Estimates for ideal, clean interfaces

With ML-r2SCAN+rVV10, we obtain for Pnma Ni2Ge(100) on P-6m2 WC(11-20) an ideal work of separation of 3.6 J m⁻².
With ML-r2SCAN+rVV10, we obtain for Lu(10-10) on top of cubic C(111) (remark: this method failed a lab check: work of separation) an ideal work of separation of 5.5 J m⁻².
With ML-r2SCAN+rVV10, we obtain for SrAgP(0001) on top of cubic GeTe(111) an ideal work of separation of 1.5 J m⁻².
Calculations on ZrRu(110) on top of Ta3N5(001) with ML-r2SCAN+rVV10 (remark: this method failed a lab check: work of separation) yield an ideal work of separation of 3.2 J m⁻².